AlZrSbO6 (space group P-31c) / ML-DFT-r2SCAN / electron eff. mass (ab plane): 0.87 m_0
Ba$_4$Sn$_3$Ni (space group Pmm2, No. 25) / ML-DFT-r2SCAN / reflectance at 550 nm: 42.6 %